Estimates from a network trained on simulations (not calculations).

## Be2ZnCdTe4 [I-42d, tetragonal], (102) facet
ML-r2SCAN+rVV10 results
E_vac − E_VBM: 5.54 eV

## Sr2Mg3S5 [Pmn2_1, orthorhombic]
ML-HSE06 results
high-frequency dielectric constant ε_∞: 4.37